Rough figures, taken from calculations and perturbed at random

[approximate r2SCAN] HfZrO4 in Pc, no. 7, interstitial chromium (Cr_i) diffusion, ordered ferroelectric, net charge 0, unpaired electrons: 2 (remark: If the spin changes on the way, to 4 unpaired electrons, the barrier in r2SCAN could be as low as 1.94 eV; If the spin changes on the way, to 4 unpaired electrons, the barrier in HSE06 could be as low as 1.79 eV): migration energy along [1 0 0] = 2.51 eV
[approximate r2SCAN] HfO2 in P2_1/c, no. 14, vacancy-assisted diffusion of substitutional nitrogen on oxygen sites, monoclinic, singly negative: migration energy along [0 1 0] = 3.09 eV
[approximate HSE06] wurtzite GaN in P6_3mc, no. 186, germanium-manganese pair (Ge_Ga–Mn_Ga): E_bind for (Ge_Ga-Mn_Ga) (q = +2) from Ge_Ga (q = +1) + Mn_Ga (q = +1) (energy released on pairing) = -0.14 eV
[approximate HSE06] zinc-blende GaAs, selenium-tin pair (Se_As–Sn_Ga): E_bind for (Se_As-Sn_Ga) (q = 0) from Se_As (q = +1) + Sn_Ga (q = +1) + 2 e⁻ (energy released on pairing) = -0.05 eV
[approximate r2SCAN] TaC in Fm-3m, no. 225, vacancy-assisted diffusion of substitutional silver on tantalum sites, rock-salt (remark: The lowest form has the vacancy as far from the guest as the definition allows, so they may repel, and be kept together only by the definition): barrier to long-range migration in three dimensions = 4.71 eV
[approximate r2SCAN] Mo in Im-3m, no. 229, vacancy-assisted diffusion of substitutional platinum on molybdenum sites, bcc: barrier to long-range migration in three dimensions = 1.37 eV
[approximate r2SCAN] GaSb in F-43m, no. 216, interstitial chlorine (Cl_i) diffusion, zinc-blende, singly negative: barrier to long-range migration in three dimensions = 0.59 eV
[approximate HSE06] α-quartz SiO2, hydrogen-hydrogen pair (H_i–H_i): E_bind for (H_i-H_i) (q = 0) from H_i (q = -1) + H_i (q = +1) (energy released on pairing) = 3.53 eV